# Approximate values from a learned model for materials that may not exist (not first-principles results)

lithium strontium cerium fluoride Li<sub>2</sub>SrCeF<sub>8</sub> (space group I-4) | ML-r²SCAN | m<sub>e</sub>* 48 m_0
lanthanum bismuth tin sulfide LaBiSnS<sub>5</sub> (space group P6<sub>3</sub>) | ML-r²SCAN+rVV10 | m<sub>e</sub>* 0.88 m_0